Rough figures, taken from calculations and perturbed at random

4H-silicon carbide, aluminum–fluorine complex (AlSi–FC)
functional: approximate DFT-HSE06
trap depth E$_{c}$ − E$_{t}$ (2+/0): 1.81 eV

anatase titanium dioxide (space group I4$_{1}$/amd), aluminum–niobium complex (AlTi–NbTi)
functional: approximate DFT-HSE06
remark: the host may rearrange around Al_Ti–Nb_Ti(+2); the host may rearrange around Al_Ti(+1)
binding energy (Al$_{Ti}$[+] + Nb$_{Ti}$[+] -> (Al$_{Ti}$–Nb$_{Ti}$)[2+], positive = bound): 0.11 eV

ZnTe (space group F-43m), Cd migration by the vacancy mechanism, zinc-blende, on Zn's site, paired with a vacancy of Zn, charge -2
functional: approximate DFT-r2SCAN
E$_{mig}$ for 3D diffusion: 1.46 eV

baddeleyite-type hafnium oxide, lutetium–lithium complex (Lu$_{Hf}$–Li$_{i}$)
functional: approximate DFT-HSE06
remark: some electrons of Lu_Hf–Li_i(-1) may be the host's own
binding energy (Lu$_{Hf}$[-] + Li$_{i}$[0] -> (Lu$_{Hf}$–Li$_{i}$)[-], positive = bound): 0.23 eV